# ML estimates for possibly hypothetical materials (not simulated directly)

[ML-r2SCAN] cubic SrNi₄Bi₁₂ in Im3̄, cubic, neutral missing Sr atom, μ_Sr at the Sr-rich limit: formation enthalpy = 2.57 eV
[ML-r2SCAN] tetragonal Ta₄AgAlSi₄ in P4/m, tetragonal, neutral missing Ta atom, μ_Ta at the Ta-rich limit: formation enthalpy = 2.20 eV
[ML-r2SCAN] tetragonal YAgTe₂ in P4̄2₁m, tetragonal, neutral missing Ag atom, μ_Ag at the Ag-rich limit: formation enthalpy = 0.48 eV
[ML-r2SCAN] orthorhombic SmFeGe in Pnma, orthorhombic, neutral missing Sm atom, μ_Sm at the Sm-rich limit: formation enthalpy = 2.98 eV
[ML-r²SCAN+rVV10] orthorhombic Sr₃SnO in Pnma, orthorhombic, neutral missing Sn atom, μ_Sn at the Sn-rich limit: formation enthalpy = 3.81 eV
[ML-r2SCAN] rhombohedral GaGeO₂ in R3m, rhombohedral, neutral missing Ge atom, μ_Ge at the Ge-rich limit: formation enthalpy = 0.52 eV
[ML-r2SCAN] tetragonal TiPt₂Al₇ in I4/mmm, tetragonal, neutral missing Pt atom, μ_Pt at the Pt-rich limit: formation enthalpy = 4.18 eV
[ML-r2SCAN] YTaPt2Sn2 in I-42d, neutral Sn vacancy, Sn-rich: formation enthalpy = 4.44 eV
[ML-r²SCAN+rVV10] CuBiS2F in P4/nmm, neutral Cu vacancy, Cu-rich: formation enthalpy = 1.08 eV
[ML-r2SCAN] tetragonal Y₄ScN₅ in I4/m, tetragonal, neutral missing N atom, μ_N at the N-rich limit: formation enthalpy = 2.83 eV
[ML-r2SCAN] orthorhombic TiCoGe₂ in Pbam, orthorhombic, neutral missing Ge atom, μ_Ge at the Ge-rich limit: formation enthalpy = 1.36 eV
[ML-r²SCAN+rVV10] Li2CdGeS4 in P-1, neutral Li vacancy, Li-rich: formation enthalpy = 3.88 eV
[ML-r²SCAN+rVV10] trigonal Na₃I₅ in P3m1, trigonal, neutral missing Na atom, μ_Na at the Na-rich limit: formation enthalpy = 3.48 eV
[ML-r2SCAN] tetragonal LaBi₂O₄Te in I4/mcm, tetragonal, neutral missing Te atom, μ_Te at the Te-rich limit: formation enthalpy = 0.32 eV
[ML-r²SCAN+U] Ag3FeV2O8 in C2/c, neutral O vacancy, O-rich: formation enthalpy = 3.38 eV
[ML-r2SCAN] monoclinic K₂Cd₇Ag₄BiAu₂ in Cm, monoclinic, neutral missing K atom, μ_K at the K-rich limit: formation enthalpy = 1.63 eV